# Output of a DFT surrogate for possibly hypothetical materials (not simulated directly)

an ML model of a learned potential run on glassy Si0.56Al0.25Sc0.19O1.575N0.137 finished: density ρ = 2.67 g/cm^3
an ML model of a learned potential run on glassy 40MgO·40SiO2·20SrO finished: density ρ = 3.14 g/cm^3
an ML model of a learned potential run on amorphous Se47Ta39Al14 oxide finished: density ρ = 4.81 g/cm^3
an ML model of a learned potential run on glassy Ge20Te15Se29S36 finished: density ρ = 3.58 g/cm^3
an ML model of a learned potential run on glassy Ge12As16Te20Se52 finished: density ρ = 4.46 g/cm^3
an ML model of a learned potential run on glassy Si14As78Sb8 finished: density ρ = 4.43 g/cm^3
an ML model of a learned potential run on glassy Ge10As14Se40S36 finished: density ρ = 3.34 g/cm^3
an ML model of a learned potential run on amorphous Ti48La39S13 oxide finished: density ρ = 5.02 g/cm^3